{"formula": "InNi4Sc (111) surface", "sg": "F-43m", "xc": "ML-r2SCAN meta-GGA", "surface energy per unit area [J m⁻²]": 1.82}